| Crystal | Space group | System | Method | Result |
|---|---|---|---|---|
| AuS₂Sc (010) surface | P2/c | from the bulk band edges | ML-HSE06 | ionisation energy 6.09 eV |
| Ca₃H₂₄Pd₄Pt₄Sr₃ | P3m1 | - | ML-r2SCAN | estimated band-gap energy 0.00 eV |